# Machine-learning estimates for real and hypothetical materials (not simulated directly)

When tetragonal Rb<sub>2</sub>AgLuF<sub>6</sub> (110) in I4/m is calculated with ML-DFT-r2SCAN, the E<sub>vac</sub> − E<sub>VBM</sub> is 5.51 eV.
We ran ML-DFT-r2SCAN on tetragonal HfZrSe<sub>4</sub> (100) in I4<sub>1</sub>md and found that its E<sub>vac</sub> − E<sub>VBM</sub> is 5.97 eV.
We ran ML-DFT-r2SCAN on orthorhombic MgZn<sub>2</sub>S<sub>3</sub> (100) in Cmc2<sub>1</sub> and found that its E<sub>vac</sub> − E<sub>VBM</sub> is 6.77 eV.
When tetragonal CuMg<sub>2</sub>AlTe<sub>4</sub> (211) in I-42m is calculated with ML-r2SCAN+rVV10, the E<sub>vac</sub> − E<sub>VBM</sub> is 5.17 eV.